Surrogate-model predictions

ML-r²SCAN+rVV10 run on P63/mmc Co(10-10) on P63/mmc BaAgSb(10-10) (remark: this method failed a lab check: work of separation) finished: interfacial work of separation = 1.5 J m⁻²
ML-r²SCAN+rVV10 run on P-3m1 PtSe2(0001) on P-6m2 NbN(10-11) finished: interfacial work of separation = 2.1 J m⁻²
ML-r²SCAN+rVV10 run on P4/mmm SrNb4O6(001) on P6/mmm LaZn5(10-10) finished: interfacial work of separation = 1.8 J m⁻²
ML-r²SCAN+rVV10 run on I4/mcm Hf2Si(211) on Fm-3m VH2(110) finished: interfacial work of separation = 3.3 J m⁻²
ML-r²SCAN+rVV10 run on Fm-3m KI(110) on P21/m ZrS3(001) finished: interfacial work of separation = 0.2 J m⁻²
ML-r²SCAN+rVV10 run on Pa-3 PdAs2(110) on Pm-3m BaZrO3(100) (remark: this method failed a lab check: work of separation) finished: interfacial work of separation = 0.7 J m⁻²
ML-r²SCAN+rVV10 run on P63/mmc C(0001) on P6/mmm ThNi2(0001) finished: interfacial work of separation = 0.7 J m⁻²
ML-r²SCAN+rVV10 run on In(101) on top of ζ-Fe2N-structured W2C(111) (remark: this method has passed no lab check, and failed one on pairs that react) finished: interfacial work of separation = 2.3 J m⁻²